V8MoPd6Rh5 (P4/mmm) by ML-DFT-PBEsol => modulus of elasticity in shear 103 GPa
In<sub>0.375</sub>Al<sub>0.625</sub>As<sub>0.5625</sub>Sb<sub>0.4375</sub>/Ga<sub>0.9375</sub>Al<sub>0.0625</sub>As<sub>0.625</sub>P<sub>0.375</sub> heterojunction on a (001) In<sub>0.5625</sub>Al<sub>0.4375</sub>As substrate by ML-HSE06+SOC (remark: this method failed a lab check) => valence band offset of In<sub>0.375</sub>Al<sub>0.625</sub>As<sub>0.5625</sub>Sb<sub>0.4375</sub> with respect to Ga<sub>0.9375</sub>Al<sub>0.0625</sub>As<sub>0.625</sub>P<sub>0.375</sub> 0.11 eV
H in Al at 450 K by ML-DFT-r2SCAN => free energy of grain boundary segregation -0.21 eV
RhTe on Si(110), with segregated Mg by ML-r2SCAN with HSE06 band edges (remark: this method failed a lab check) => electron injection barrier 0.53 eV
Ba<sub>6</sub>PoSe<sub>5</sub> (C2/m) by ML-r2SCAN+rVV10 (remark: without LO-TO splitting) => top zone-centre optical mode 138 cm^-1
Ba<sub>2</sub>SrIn<sub>2</sub>P<sub>4</sub> (C2/m) by ML-r2SCAN and r2SCAN+rVV10 => ε<sub>∞</sub> 9.0
C<sub>20</sub>H<sub>22</sub>Br<sub>2</sub>I<sub>2</sub>N<sub>8</sub>O<sub>4</sub>S<sub>2</sub> (P-1) by ML-r2SCAN+rVV10 => bulk elastic modulus 12.6 GPa
GaSb/InSb on InAs(001) by ML-HSE06+SOC (remark: this method failed a lab check) => conduction band offset of InSb with respect to GaSb -0.17 eV
Ni<sub>4</sub>Ge<sub>3</sub>P<sub>9</sub> (R-3) by ML-DFT-r2SCAN => bulk elastic modulus 127 GPa
Co(0001) contact to ML PdSe<sub>2</sub> by ML-r2SCAN+rVV10 with HSE06 band edges (remark: this method failed a lab check) => electron injection barrier 1.05 eV
tetragonal TiAl<sub>3</sub>(001)/tetragonal BaMoO<sub>4</sub>(101) interface by ML-r2SCAN+rVV10 with HSE06 band edges (remark: this method failed a lab check) => electron injection barrier 0.50 eV
Cr<sub>2</sub>WO<sub>8</sub> (Cmm2) by ML-r2SCAN+U+rVV10 => average electron effective mass 3.0 m_0
Nb<sub>4</sub>NiInC<sub>2</sub> (P-6m2) by ML-DFT-r2SCAN => intraband plasma frequency 3.05 eV
BaAg<sub>2</sub>O<sub>2</sub> (I4<sub>1</sub>/amd), substitutional N impurity at the O site (N<sub>O</sub>) by ML-r2SCAN with HSE06 band edges (remark: further charges may be stable) => (0/-) thermodynamic transition level above the valence band edge 1.51 eV
La<sub>4</sub>O<sub>6</sub>(OH)<sub>4</sub>·H<sub>2</sub>O (C2/c) by ML-DFT-r2SCAN => high-frequency dielectric constant ε<sub>∞</sub> (r2SCAN) 3.47
Ce<sub>5</sub>Sb<sub>4</sub>As (I4/mmm) by ML-DFT-HSE06 => predicted E<sub>g</sub> 0.00 eV